Estimated by a model fitted to DFT

At the ML-r2SCAN+rVV10 level, R-3c Zr3O(10-11) on P63/mmc Ti2GaC(0001) shows a work of separation of 3.01 J/m^2.

At the ML-r2SCAN+rVV10 level, Si3N4(0001) (α-silicon nitride type) with a CoAl(110) overlayer (remark: this method failed its lab check) shows a work of separation of 2.35 J/m^2.

According to ML-r2SCAN+rVV10, tetragonal Cs2HgO2(001) with an orthorhombic BeO2H2(001) overlayer has a work of separation of 0.52 J/m^2.

According to ML-r2SCAN+rVV10, hexagonal ZrNi3(10-10) with a trigonal Ti6O(0001) overlayer has a work of separation of 5.18 J/m^2.

At the ML-r2SCAN+rVV10 level, Ga(010) on SrF2(110) (fluorite structure) (remark: this method failed a lab check: a work of adhesion's change between two substrates) shows a work of separation of 0.42 J/m^2.

At the ML-r2SCAN+rVV10 level, HfO2(110) (polar orthorhombic hafnia type) with a Li(110) overlayer (remark: this method failed a lab check: a work of adhesion's change between two substrates) shows a work of separation of 1.61 J/m^2.

At the ML-r2SCAN+rVV10 level, cubic LiCl(100) with a tetragonal NiSi3P4(102) overlayer shows a work of separation of 0.21 J/m^2.

According to ML-r2SCAN+rVV10, hexagonal Os(0001) with a tetragonal Zr2Ni(110) overlayer has a work of separation of 5.03 J/m^2.

At the ML-r2SCAN+rVV10 level, trigonal Te(10-10) with a tetragonal TaRu(101) overlayer (remark: this method failed a lab check: work of separation) shows a work of separation of 2.82 J/m^2.

According to ML-r2SCAN+rVV10, monoclinic Gd3BiO3(100) with a cubic LuMg(100) overlayer (remark: this method failed a lab check: work of separation) has a work of separation of 2.44 J/m^2.

According to ML-r2SCAN+rVV10, trigonal CaI2(0001) with an orthorhombic GeSe(100) overlayer has a work of separation of 0.21 J/m^2.

At the ML-r2SCAN+rVV10 level, 6H SiC(0001)B with a hexagonal Mg(10-10) overlayer (remark: this method failed a lab check: work of separation) shows a work of separation of 3 J/m^2.

At the ML-r2SCAN+rVV10 level, orthorhombic AlTaO4(010) with an orthorhombic SrSnO3(001) overlayer shows a work of separation of 1.48 J/m^2.

According to ML-r2SCAN+rVV10, orthorhombic RuSb2(110) with an orthorhombic Ag2SiO3(010) overlayer has a work of separation of 1.36 J/m^2.

At the ML-r2SCAN+rVV10 level, cubic NiAl(110) with a tetragonal TaAs(001) overlayer shows a work of separation of 4.14 J/m^2.

At the ML-r2SCAN+rVV10 level, P63/mmc Lu(10-11) on P-31m Ta2N(10-10) shows a work of separation of 3.95 J/m^2.

At the ML-r2SCAN+rVV10 level, hexagonal SrP(10-10) with a cubic CuI(110) overlayer shows a work of separation of 0.9 J/m^2.

According to ML-r2SCAN+rVV10, tetragonal BaO2(110) with a cubic Au(100) overlayer (remark: this method failed a lab check: work of separation) has a work of separation of 0.76 J/m^2.

At the ML-r2SCAN+rVV10 level, P21/m Ta2Se3(10-1) on Pm-3m MgAu(100) shows a work of separation of 1.22 J/m^2.

According to ML-r2SCAN+rVV10, hexagonal CdS(10-10) with a cubic CdTe(100) overlayer has a work of separation of 0.46 J/m^2.

According to ML-r2SCAN+rVV10, orthorhombic Cu3Sn(001) with a tetragonal MoB(001) overlayer has a work of separation of 2.63 J/m^2.

At the ML-r2SCAN+rVV10 level, Fd-3m LaNi2(111) on I-42d CuPN2(100) (remark: this method failed a lab check: work of separation) shows a work of separation of 4.04 J/m^2.

At the ML-r2SCAN+rVV10 level, cubic Nb3Te(100) with a cubic Ba3SnO(110) overlayer shows a work of separation of 1.31 J/m^2.

According to ML-r2SCAN+rVV10, rock salt-structured BaO(110) with a Sr(001) overlayer (remark: this method failed a lab check: a work of adhesion's change between two substrates) has a work of separation of 0.95 J/m^2.